Estimates for ideal, clean interfaces

Formula, Theory, Remark, Ideal work of separation (W_sep) [J m-2]
I4/mmm La2BiO2(103) on I4/mcm RbN3(101), ML-r2SCAN+rVV10, this method failed a lab check: work of separation, 0.7
TiRe(100) on Cu3Sn(001), ML-r2SCAN+rVV10, -, 3.4
Ni3Ge(100) on Ag2ZnSnS4(001), ML-r2SCAN+rVV10, this method failed a lab check: work of separation, 3
Ta4N5(001) on Mo3Al2C(100), ML-r2SCAN+rVV10, -, 3.8